Estimated by a model fitted to DFT

formula, functional, remark, work of separation [J/m2]
orthorhombic Cu₃Sn (100)/cubic NbIr₃ (110) stack, estimated r2SCAN+rVV10, -, 3.85
cubic PaN (111)/cubic Na₂Te (111) stack, estimated r2SCAN+rVV10, this method failed a lab check: work of separation, 0.65
I4/mmm TaNi2(001) on F-43m GaAs(100), estimated r2SCAN+rVV10, this method failed a lab check: work of separation, 2.96
rock salt-type VC (001) covered by Zr (0001), estimated r2SCAN+rVV10, "this method has passed no lab check, and failed one on pairs that react", 4.07